crystal & functional & density [g/cm³] \\
\hline
amorphous Si$_{0.53}$Al$_{0.37}$Ti$_{0.1}$O$_{x}$N$_{y}$ (N/(N+O) = 0.18) & an ML model of a learned potential & 2.68 \\
amorphous As$_{7}$O$_{68}$S$_{25}$ & an ML model of a learned potential & 2.98 \\
amorphous Si$_{0.68}$Ta$_{0.29}$Sr$_{0.03}$O$_{x}$N$_{y}$ (N/(N+O) = 0.32) & an ML model of a learned potential & 4.25 \\
amorphous Y$_{0.83}$Si$_{0.17}$O$_{1.585}$ & an ML model of a learned potential & 4.71 \\